Machine-learning estimates, not calculations

Calculations on a cubic CoAl(110)/orthorhombic MoO<sub>3</sub>(100) junction with surrogate r²SCAN+rVV10 (remark: this method failed a lab check: work of separation) yield a W<sub>sep</sub> of 1.6 J/m².
Calculations on a cubic Al(111)/cubic AlP(111)B junction with surrogate r²SCAN+rVV10 (remark: this method failed a lab check: work of separation) yield a W<sub>sep</sub> of 1.01 J/m².
With surrogate r²SCAN+rVV10, we obtain for CoAl(110)/LaInO<sub>3</sub>(001) (remark: this method failed a lab check: a work of adhesion's change between two substrates) a W<sub>sep</sub> of 2.29 J/m².
Calculations on a trigonal ThCu<sub>2</sub>P<sub>2</sub>(0001)/hexagonal MoTe<sub>2</sub>(0001) junction with surrogate r²SCAN+rVV10 yield a W<sub>sep</sub> of 0.51 J/m².
Calculations on a cubic ZrIr<sub>3</sub>(110)/orthorhombic Sb<sub>2</sub>Se<sub>3</sub>(101) junction with surrogate r²SCAN+rVV10 (remark: this method failed a lab check: work of separation) yield a W<sub>sep</sub> of 2.87 J/m².
With surrogate r²SCAN+rVV10, we obtain for Zr(0001) on LaPO4(001) (monazite structure) (remark: this method failed a lab check: a work of adhesion's change between two substrates) a W<sub>sep</sub> of 1.5 J/m².
Calculations on P-6m2 WC(10-10) on Pm-3m TiIr3(100) with surrogate r²SCAN+rVV10 yield a W<sub>sep</sub> of 5.67 J/m².